ZnNiU (P-62m, #189), (11-20) surface by ML-RPBE => H adsorption energy (RPBE) -0.5 eV
CuPt4 (I4/m, #87), (210) surface by ML-r2SCAN meta-GGA => surface energy σ 1.8 J/m^2
W4YGdRb2O16 (P-1, #2), (110) surface by ML-r2SCAN meta-GGA => valence band maximum below the vacuum level 6.4 eV
In2Cd3AsP3S3 (Pmn2_1, #31) by ML-r2SCAN+rVV10 => CBM effective mass 0.22 m_e
H3Ti3Se8 (R-3m, #166), (0001) surface by ML-RPBE => RPBE E_ad(OH) 1.1 eV
glassy tantalum indium bismuth oxynitride (In/(Ta+In+Bi) = 0.11, Bi/(Ta+In+Bi) = 0.06, N/(N+O) = 0.15) by ML-r2SCAN+rVV10 (remark: a learned potential made the glass) => density (d) 8.0 g/cm3
Zr3GeO8(001)/TlBiS2(01-12) stack by ML-r2SCAN+rVV10 with HSE06 band edges => ΔE_v (Zr3GeO8 relative to TlBiS2) -3.3 eV
Pt5Hg4Sn5Cu6S20 (P2_12_12, #18), (001) surface by ML-r2SCAN+rVV10 => surface energy σ 0.6 J/m^2
Cu(100) on top of BaO2H2(001) by ML-r2SCAN+rVV10 (remark: this method failed a lab check) => work of separation (WoS) 0.7 J/m^2
InGaO3(10-12)/LaAsTe(100) stack, fit 2 by ML-r2SCAN+rVV10 with HSE06 band edges => ΔE_v (InGaO3 relative to LaAsTe) -3.7 eV
In(101) on SnO2-ended BaSnO3(001) (cubic perovskite structure) by ML-r2SCAN+rVV10 (remark: this method failed a lab check) => interfacial cleavage energy 1.2 J/m^2
solid solution of mercury in silver at a temperature of 800 K by ML-r2SCAN meta-GGA => GB segregation free energy -0.1 eV
CuSbS4 (P-1) by ML-DD-RSH-CAM with spin-orbit coupling => estimated band-gap energy 1.4 eV
Ni2V3Nb3Ca6K2O22 (P-1, #2) by ML-r2SCAN+U => shear modulus of elasticity 85 GPa
R-3m KPrTe2(0001) on I41/amd YVO4(100) by ML-r2SCAN+rVV10 with HSE06 band edges (remark: 4f levels left out) => ΔE_v (KPrTe2 relative to YVO4) 4.3 eV
junction between PbHfO3 and KNbO3, (001) orientation, at the in-plane lattice constant of BaSnO3 by an ML model of a dielectric-dependent hybrid with spin–orbit coupling (remark: this method failed a lab check) => ΔE_c (KNbO3 relative to PbHfO3) -1.2 eV